* Sr4MgGeAs6Pd6 in R-3m, #166: ML-r²SCAN modulus of rigidity (G) 28.3 GPa
* BaSiN2 in P21/c: ML-r2SCAN+rVV10 modulus of rigidity (G) 34.4 GPa